Estimates, from a fitted model

# ML-estimated fundamental gap [eV]; ML-estimated bulk modulus [GPa]; ML-estimated Debye θ [K]; ML-estimated maximum zone-centre phonon frequency [cm⁻¹]; ML-estimated volume per atom [Å³]
AgGeNO: 2.45 71 302 918 14.27
La3Al0.15In0.85Ge0.5S7: 2.58 59 278 426 24.1
YTeO: 1.03 79 271 478 20.9
H6N: 9.11 4.92 290 3021 9.01
CsLa0.95Ho0.05GeS4: 3.49 23.3 197 432 28.3
SrSiAuKr2: 1.55 39.6 186 354 25.7
CrPS3.2Se0.8: 1.37 28.6 259 600 21.0
K2SrNb2O7: 3.40 94 446 806 14.48
LaLuCd2S2O2 (P4mm): 2.57 75 263 481 18.89
Ag5AsS4: 1.49 40.4 159 358 20.4
Sr4TiAg3N5: 1.49 80 296 720 17.89
CoFeRhO4 (Imma): 1.45 181 440 655 10.66
ScNbFe2O6: 1.68 163 492 749 11.14
Sr2MgTeO6: 4.29 140 507 789 12.38
CsH1.88Ag0.12I3O9: 3.39 24.3 203 1494 15.77
In0.2Tl1.8NaMoF6: 2.81 45.5 224 494 16.26
Na2Hg2Te2.91W0.09O12: 2.96 94 318 806 13.12
Be6Zn9As4P6: 1.33 79 409 514 16.37
CaBiIO2: 3.21 41.2 202 564 21.8
Cr2V0.95Ti0.05Se4: 0.92 64 263 300 18.78
CaFe2S4O12: 3.31 48.6 409 1168 13.29
Cs2Sn3Bi2Te10: 0.53 17.4 131 191 38.7
K2H2Te2O7: 3.66 34.5 284 1748 14.54
LuCrTeO: 0.93 76 232 496 18.45
Ge0.18TePb0.82: 0.29 39.0 170 54.3 32.1
LuZr2O5: 4.56 165 482 778 12.46
CsBeSb: 1.36 26.4 205 539 32.4
HgTiS3: 1.12 43.8 218 400 21.2
CsAlS3: 3.17 16.0 180 580 28.9
Tl1.72Zn1.16Sn0.891Ti0.099Se4: 1.35 25.5 159 279 26.9
BBr0.45Cl2.55 (P6_3/m): 5.59 5.8 132 898 27.3
ScHCN2: 3.74 60 443 3082 12.38